Output of a DFT surrogate for possibly hypothetical materials (not first-principles results).

β-Ga₂O₃–β-(AlₓGa₁₋ₓ)₂O₃ (x = 0.75) heterointerface, (010) orientation, at the in-plane lattice constant of β-Ga₂O₃ by an ML model of a dielectric-dependent hybrid + SOC (remark: this method failed a lab check) => ΔE_c (β-Al₁.₅Ga₀.₅O₃ relative to β-Ga₂O₃) 1.46 eV